Compound & Space group & Functional & Result \\
\hline
Sc$_2$Cr$_2$C$_3$ & C2/m, no. 12 & ML-r2SCAN & states at the Fermi level 0.396 per eV per atom \\
HgNiSnO4 & P4122 & ML-r2SCAN & volume 12.8 Å³ per atom \\
Ba3SiN3H & Cmce & ML-r2SCAN & electron mass (along c) 1.43 m_e \\
InGa$_2$AlSb$_4$ & I$\bar{4}$2m, no. 121 & ML-r2SCAN + spin-orbit coupling & valence spin splitting 0.02 meV \\
Zn$_{15}$GeSn$_8$O$_{32}$ & C2/m, no. 12 & ML-r2SCANh & magnetic moment 0.000 μB per atom \\
ZnNiAgO$_4$ & Imma, no. 74 & ML-r2SCAN+U & hydrostatic bulk modulus 152 GPa \\
Mg2CdSe3 & Cmc21 & ML-HSE06 & reflectance below the gap 0.134 \\
LiNaGeO$_3$ & Pna2$_1$, no. 33 & ML-r2SCAN & strongest infrared line's intensity 384 km/mol \\
MnRuIr$_4$ & Pmmm, no. 47 & ML-r2SCAN & absorption of a small sphere in water (400 to 700 nm) 7.44 μm²/μm³ \\
CaPb$_2$O$_2$N$_2$ & R3c, no. 161 & ML-r2SCAN & highest polar longitudinal frequency 700 cm-1 \\
Pr$_5$GeAu$_2$ & I4/mcm, no. 140 & ML-r2SCAN & lowest plasma frequency 1.88 eV \\
RbBaYCl$_6$ & P$\bar{3}$1c, no. 163 & ML-r2SCAN+rVV10 shifted to the HSE06 gap & Abbe number 43.8 \\